Na2O2SeTi (Cmcm); ML-HSE06; predicted band gap: 3.16 eV
Cd2P4SiSn (I-4), cadmium-site manganese; ML-r²SCAN with HSE06 band edges (remark: further charges may be stable); transition level above valence band (+1/0): 0.01 eV
In0.1875Al0.0625Ga0.75As/AlAs heterojunction, (001) orientation, at the in-plane lattice constant of InP; ML-HSE06 + SOC (remark: this method failed a lab check); electron barrier from the first layer into the second: 0.45 eV
C8H12N2O6 (P21); ML-r²SCAN+rVV10; bulk modulus: 20.5 GPa
FePt(101) deposited on Ba3Nb2O8(0001); ML-r²SCAN+rVV10 (remark: this method failed a lab check); work of separation: 0.84 J/m²
PtGa3Ni12 (Pm); ML-r2SCAN; plasma frequency: 3.63 eV
FeGa3 (P42/mnm), gallium-site manganese, under the most favorable growth conditions for the defect; ML-r²SCAN with HSE06 band edges (remark: further charges may be stable); formation energy with Fermi level in mid gap: 1.13 eV
Ba2S2Te2Zr (I4/mmm), temperature: 300; ML-r²SCAN+rVV10; mean lattice thermal conductivity with one isotope of each element at 300 K by the Boltzmann equation in r2SCAN: 2.63 W/(m K)
Al3Ge2La2PtSr (Amm2); ML-r2SCAN; predicted band gap: 0.00 eV
Pr3RhTe4 (R3m); ML-r2SCAN; electronic permittivity by r2SCAN: 14.4
amorphous Si67H18C15 at 2.279 g/cm³; ML-r²SCAN+rVV10 (remark: a learned potential made the glass); Young's modulus: 115 GPa
GeHfSi4Te6 (C2/m); ML-r2SCAN; bulk modulus: 37.6 GPa
PtSbTi6(2 0 1) surface (Pm-3); ML-r2SCAN; surface energy: 1.98 J/m2
SnSiO3 (R-3); ML-r²SCAN+rVV10; mean lattice thermal conductivity with one isotope of each element at 300 K by the Boltzmann equation in r2SCAN: 28.5 W/(m K)
Ba2FO3Y (P21212); ML-r2SCAN; shear modulus: 37.6 GPa
Pm-3m ZrRu(110) on F-43m AlSb(111)B, fit 2; ML-r²SCAN+rVV10 with HSE06 band edges (remark: this method failed a lab check); electron barrier: 1.07 eV